Predictions of a model fitted to DFT for known or invented materials (not first-principles results):

Crystal  Space group  Case  Method  Remark  Result
Sc2MoNi9  P4/mmm  (102) surface  ML-r2SCAN meta-GGA  -  γ_surf 2.26 J/m^2
La5W2O12  C2/m, No. 12  (11-2) surface plane  ML-r2SCAN+U  -  IP 3.37 eV
amorphous Zr83Ta17 oxide  -  -  ML-r2SCAN+rVV10  a learned potential made the glass  Young's modulus 133 GPa
GaSb0.75As0.25/AlSb0.5As0.5 heterojunction on GaAs(001)  -  -  ML-HSE06 + spin-orbit coupling  this method failed a lab check  valence band discontinuity ΔEv (positive if higher in GaAs0.25Sb0.75) 0.75 eV
V3Ni2C2  I4/mmm, No. 139  -  ML-r2SCAN meta-GGA  -  ħω_p 3.36 eV
monolayer ZrS3 on Zn(0001)  -  -  ML-r2SCAN+rVV10  -  work of adhesion W_adh for rigid separation 0.42 J/m^2
Al (111) in contact with Ni2Si (100)  -  -  ML-r2SCAN+rVV10  this method failed a lab check  work of separation (WoS) 3.16 J/m^2
Sc5Cu6Au4O20  I4_1/a, No. 88  -  ML-r2SCAN and PBEsol+U  -  static εr 20.5
crystalline W3Ag/amorphous Al2O3  -  -  ML-r2SCAN meta-GGA  a learned potential made the glass  work of adhesion Wad for rigid separation 2.17 J/m^2
TmRhZrRuTe2  R3m  -  ML-r2SCAN+rVV10  -  modulus of rigidity (G) 62 GPa
Ni2MnGe  Fm-3m, No. 225  (210) surface plane  ML-r2SCAN meta-GGA  -  nitrogen adsorption energy calculated with the r²SCAN functional -0.50 eV
SmAgZnP2  P3m1, No. 156  -  ML-HSE06 hybrid DFT  -  ε_inf 13.3
Ga0.5In0.5P/Ga0.125Al0.875As heterojunction on GaAs(110)  -  -  ML-HSE06 + spin-orbit coupling  this method failed a lab check  valence band discontinuity ΔEv (positive if higher in In0.5Ga0.5P) 0.02 eV
Sr8MgCu2  C2/m  -  ML-r2SCAN meta-GGA  -  estimated energy band gap 0.00 eV
Ra3Ta2VO9  P-3m1, No. 164  at 300 K  ML-r2SCAN+U  -  lattice thermal conductivity κl in the absence of isotopic disorder 7.3 W m-1 K-1
CuZn2GaS4  I-4, No. 82  point defect Zn_Cu  ML-HSE06 hybrid DFT  further charges may be stable  (+1/0) defect level above the top of the valence band 2.54 eV